Output of a DFT surrogate for real and hypothetical materials (not first-principles results)

| formula | symmetry | system | theory | remark | result |
|---|---|---|---|---|---|
| AgC12N2H8Cl | C2, no. 5 | - | ML-r²SCAN+rVV10 | - | m_h 3.4 mₑ |
| amorphous La77Si15B8 oxide | - | - | ML-r²SCAN+rVV10 | a learned potential made the glass | formation energy relative to the pure elements -3.57 eV per atom |
| GeV2S4 | Pm, no. 6 | - | ML-HSE06 | - | estimated E_g 0.75 eV |
| copper gallium diselenide (110) (I-42d)/TmNiSb(100) (F-43m) | - | - | ML-r²SCAN+rVV10 with HSE06 band edges | 4f levels left out | hole barrier from CuGaSe2 into TmNiSb -0.76 eV |
| Zn-La-In-O glass (cation ratio Zn:La:In = 38:31:31) | - | - | ML-r²SCAN+rVV10 | a learned potential made the glass | formation energy relative to the pure elements -2.32 eV per atom |
| Mg3Cd8SnTe12 | P1, no. 1 | - | ML-DD-RSH-CAM with spin-orbit coupling | - | estimated E_g 1.45 eV |
| amorphous Bi67N33 oxide | - | - | ML-r²SCAN with HSE06's shift | a learned potential made the glass; this method failed a lab check | estimated Tauc bandgap E_g 3.50 eV |
| β-Al0.25In0.5Ga1.25O3/β-Al0.75Ga1.25O3 heterojunction on β-Al0.5In0.5GaO3(−201) | - | - | an ML model of a dielectric-dependent hybrid with spin–orbit coupling | this method failed a lab check | hole barrier from β-Al0.25In0.5Ga1.25O3 into β-Al0.75Ga1.25O3 0.31 eV |
| monolayer GeSe on Ti3C2Cl2 | - | - | ML-r²SCAN+rVV10 | - | ideal work of separation (unrelaxed) 0.27 J/m² |
| CsHoO2 | R-3m, no. 166 | - | ML-r²SCAN | - | total (electronic + ionic) dielectric constant 17.5 |
| Mn2NbSeS3 | Pmmm | (012) surface | ML-r²SCAN | - | work function 5.00 eV |
| Mg0.375Cd0.1875Zn0.4375O/Mg0.125Cd0.1875Zn0.6875O heterojunction on AlN(10−10) | - | - | ML-HSE06 with spin–orbit coupling | this method failed a lab check | electron barrier from Mg0.375Cd0.1875Zn0.4375O into Mg0.125Cd0.1875Zn0.6875O -0.29 eV |
| Rb4CdV5O15Cl | P4, no. 75 | - | ML-r²SCAN | - | m_h 7.9 mₑ |
| Cs2Zn3Te2S2 | Ima2, no. 46 | Zn vacancy, growth conditions most conducive to defect formation | ML-r²SCAN with HSE06 band edges | further charges may be stable | formation energy with the Fermi level at midgap 0.43 eV |
| K9Bi20Sb10 | C2/c | - | ML-r²SCAN+rVV10 | - | estimated E_g 0.00 eV |
| ZnLi2Se2 | P-3m1, no. 164 | - | ML-rev-vdW-DF2 | - | enthalpy of formation -0.95 eV per atom |